Estimates, from a fitted model

Columns: ML-estimated polycrystalline bulk modulus [gigapascals]; ML-estimated volume per atom [Å³]; ML-estimated Debye characteristic temperature [K]; ML-estimated thermal conductivity [W/(m K)]; ML-estimated highest phonon frequency [wavenumbers]
AlNb₁.₉₇Ti₀.₀₃C | 178 14.4 558 32.1 630
NdNiSb [F-43m] | 88 22 283 2.18 190
In0.539Nb2.25V0.75Te4 | 73 24 216 1.46 300
La₀.₈Nd₀.₂H₂.₉ | 68 11.5 389 2.98 1500
CoCrPb | 103 16.2 242 5.9 230
Rb₂Eu₂Ti₃Se₁₀ | 31.1 27 170 0.70 310
Al₀.₆₅Fe₀.₃₅O₂H | 130 8.6 704 4.95 2200
TaPCr₂O₈ | 135 11.1 555 4.44 1100
arsenopyrite-type FeAsTe | 101 18.0 421 6.9 330
Ho₂Ta₂O₇ | 186 12.4 399 2.47 760
GeB2Mo5 | 272 12.7 484 22.0 550
Sr2Ge3Sb2O2 | 48.0 23 224 1.66 530
ZnTe₂ | 47.3 28 210 1.52 190
GdO | 150 14.8 366 16.0 290
Sr3AgGe3Au9 | 78 21 166 21.9 200
Ca₁.₇₃Y₀.₁₂F₁.₂₇ | 44.2 21 367 9.0 310
Cs₀.₈₃Ni₁.₆₇Pt₀.₀₅Se₂ | 25.4 25 152 1.79 290
Ag₃Sb₀.₈Fe₀.₂O₃ | 56 15.2 179 0.65 630
Li₂GaF₅ | 46.3 10.4 459 3.84 650
CdCo₃Mo₃ | 203 14.2 348 13.0 310
Al₂.₀₁SiO₅.₀₅F₀.₉₅H₀.₄₃ | 158 9.4 811 6.7 1500
EuFeGe₂O₇ | 121 12.6 412 3.96 900
YbFe₄P₁₂ | 150 13.8 633 9.1 510
ReNiCoGa [P6₃/mmc] | 226 12.4 296 19.2 240
Cd(ClO₃)₂ [P2₁] | 19.6 15.3 229 1.57 1100
NiAgCl₃ | 32.7 21 186 0.95 300
CoSbLa | 75 23 247 1.76 220
NbCo | 221 14.1 382 15.8 280
Ce₂InAu₂ | 74 25 176 7.7 150
La(MoP)2 | 111 18.4 385 12.3 370
SiSnO₃ | 27.4 14.8 361 9.8 910
HfAl₂O₅ | 182 10.7 600 7.4 890